Estimated by a model fitted to DFT

α-quartz SiO2 in P3221, C on Si's site next to Se on O's site
functional: ML-DFT-HSE06
remark: shallow levels aren't counted
(+/0) donor level above the valence band: 1.94 eV

InGaZnO₄ (IGZO) in P2/m, defect pair of the O self-interstitial and a missing Zn atom, ordered alloy
functional: ML-estimated DFT-HSE06
remark: shallow levels aren't counted
(-/2-) double acceptor level above the valence band: 2.01 eV

InP (indium phosphide), defect pair of Cr at an interstitial site and a Cl-for-P substitution
functional: ML-estimated DFT-HSE06
remark: shallow levels aren't counted
(3+/2+) triple donor level above the valence band: 0.19 eV

ordered Hf₀.₅Zr₀.₅O₂ in Pc, defect pair of Mn at an interstitial site and a Na-for-Hf substitution, ordered alloy
functional: ML-predicted DFT-HSE06
remark: shallow levels aren't counted
(0/-) acceptor level above the valence band: 2.84 eV

Si (silicon), defect pair of Na at an interstitial site and a vacancy
functional: estimated DFT-HSE06
remark: shallow levels aren't counted
(-/2-) double acceptor level above the valence band: 1 eV

cubic indium oxide, defect pair of H at an interstitial site and an Ag-for-In substitution
functional: estimated DFT-HSE06
remark: shallow levels aren't counted
(0/-) acceptor level above the valence band: 1.05 eV

wurtzite AlN in P63mc, Y on Al's site next to interstitial Cr
functional: estimated DFT-HSE06
remark: shallow levels aren't counted
(+/0) donor level above the valence band: 3.77 eV

GaAs (gallium arsenide), defect pair of an Al-for-Ga substitution and an Ag-for-Ga substitution
functional: ML-predicted DFT-HSE06
remark: shallow levels aren't counted
(-/2-) double acceptor level above the valence band: 0.58 eV